trigonal SrGa₅Sn₃Pd₁₀ in No. 162 / ML-r2SCAN / interband part of Im ε(ω) at a photon energy of 5 eV: 6.27
CaMg2Cu3 in P6/mmm / ML-r2SCAN / root-mean-square Fermi velocity: 8.3 ×10⁵ m/s
orthorhombic Ca₂Pt₅Ge₃ in No. 41 / ML-r2SCAN / maximum plasma frequency: 3.49 eV
hexagonal Nb₃AsO₆ in No. 187 / ML-r²SCAN+rVV10 / atomization energy per atom: 6.36 eV/atom